Estimates for ideal, clean interfaces

## film of t-ZrO2(101) on cubic MgRh2O4(111)
ML-predicted r²SCAN+rVV10 results
interface separation energy: 1.44 J/m2

## film of hexagonal BaAgSb(11-20) on rhombohedral AlF3(0001)
ML-predicted r²SCAN+rVV10 results
interface separation energy: 0.85 J/m2